Estimates, from a fitted model

MnRuAu / ML-estimated bulk modulus / 182 GPa

K2MnH4Se2O10 shows an ML-estimated bulk modulus of around 25 gigapascals.

Students should remember that FeBr3O9 has an ML-estimated compression modulus of 32 gigapascals.

FeCa2Cl6 datasheet
ML-estimated bulk modulus (typ.): 24.2 GPa